Approximate values: calculated results with some random noise added.

Within the approximate r²SCAN approximation, the impurity-vacancy binding energy (positive for attraction) for diffusion of the Cu_Ti-V_Ti complex in hcp Ti (P6_3/mmc, #194) takes the value 0.14 eV.
If you need the impurity-vacancy binding energy (positive for attraction) for diffusion of the Mn_Cu-V_Cu complex in Cu, approximate r²SCAN gives -0.01 eV.
Q: What is the approximate r²SCAN impurity-vacancy binding energy (positive for attraction) for diffusion of the Zr_Ag-V_Ag complex in Ag? A: 0.07 eV.
With exchange and correlation described by approximate r²SCAN, the impurity-vacancy binding energy (positive for attraction) for diffusion of the Nb_Pt-V_Pt complex in Pt (remark: The lowest form has the vacancy as far from the guest as the definition allows, so they may repel, and be kept together only by the definition) is 0.10 eV.
Estimated impurity-vacancy binding energy (positive for attraction) for diffusion of the Ag_Ir-V_Ir complex in Ir (approximate r²SCAN): about 0.21 eV.
Within approximate r²SCAN, the impurity-vacancy binding energy (positive for attraction) for diffusion of the Ni_W-V_W complex in W comes to about 0.3 eV.
In approximate r²SCAN, the impurity-vacancy binding energy (positive for attraction) associated with diffusion of the Ti_W-V_W complex in W is about 0.0 eV.
Density functional theory with approximate r²SCAN puts the impurity-vacancy binding energy (positive for attraction) for diffusion of the Pt_Rh-V_Rh complex in Rh at about 0.1 eV.
Density functional theory with approximate r²SCAN puts the impurity-vacancy binding energy (positive for attraction) for diffusion of the Pd_Ti-V_Ti complex in hcp Ti (P6_3/mmc, #194) at about 0.12 eV.
Here the impurity-vacancy binding energy (positive for attraction) for diffusion of the Pt_Cu-V_Cu complex in Cu is given by approximate r²SCAN as about 0.02 eV.
The entry for Ge migration by the vacancy mechanism in Rh (Fm-3m, fcc, on Rh's site, paired with a vacancy of Rh) records the approximate r²SCAN impurity-vacancy binding energy (positive for attraction) as about 0.16 eV.
Question: For Sn migration by the vacancy mechanism in Ru (P63/mmc, hcp, on Ru's site, paired with a vacancy of Ru), what is the impurity-vacancy binding energy (positive for attraction) in approximate r²SCAN? Answer: 0.71 eV.
Approximate r²SCAN predicts the impurity-vacancy binding energy (positive for attraction) for diffusion of the Re_Ti-V_Ti complex in hcp Ti (P6_3/mmc, #194) to be 0.4 eV.
We consider diffusion of the Ta_Ni-V_Ni complex in Ni, for which the approximate r²SCAN impurity-vacancy binding energy (positive for attraction) is 0.12 eV.
For a system consisting of diffusion of the Mn_Ta-V_Ta complex in bcc Ta (Im-3m, #229), the approximate r²SCAN impurity-vacancy binding energy (positive for attraction) is 0.27 eV.
If you need the impurity-vacancy binding energy (positive for attraction) for diffusion of the Sn_Au-V_Au complex in Au, approximate r²SCAN gives about 0.18 eV.
